Formula, Space group, Method, K0 [GPa]
C7 Cr2 Sc5, Cmmm, ML-r²SCAN, 156